Estimates from a network trained on simulations for real and hypothetical materials (not calculations).

ML-r2SCAN+rVV10 run on Sr₃Ni₂Bi₄ in P6₃/mmc, hexagonal finished: rms Fermi velocity = 3.5 ×10⁵ m/s
ML-DFT (r2SCAN) run on Sr₃Ni₄Al₄ in I4̄3m, cubic finished: rms Fermi velocity = 3.2 ×10⁵ m/s